Task: estimate the ML-DFT-r2SCAN result for Y5Al2Sb (I4/mcm).
Answer: formation energy -0.61 eV per atom

Q: What does ML-r2SCAN+rVV10 give for NaCl(110) grown on BaZnF4(110) (remark: this method failed a lab check)?
A: The work of separation is 0.75 J/m².